ML estimates for possibly hypothetical materials.

Formula	Symmetry	Theory	Remark	Result
Pnma TiSi(001) on P42/mnm FeF2(110)	-	ML-r2SCAN+rVV10 with HSE06 band edges	this method failed a lab check	n-SBH 2.0 eV
Cs3Mo2O8	P1	ML-r2SCAN+U	-	B_0 20 GPa
Ir2Al9	P3121	ML-DFT-r2SCAN	-	B_0 132 GPa
AuLa deposited on Al2O3	-	ML-DFT-r2SCAN	a learned potential made the glass	unrelaxed W_ad 2.5 J/m^2